# Neural-network predictions for possibly hypothetical materials (not first-principles results)

We ran ML-DFT-r2SCAN on CuPaS3 (Cmcm) and found that its effective mass of holes is 0.74 m_e.

When the Ti<sub>3</sub>Rh<sub>5</sub>/AlGaN<sub>2</sub>(0001) contact is calculated with ML-r2SCAN with HSE06 band edges (remark: this method failed a lab check), the Schottky barrier Φ<sub>n</sub> is 1.71 eV.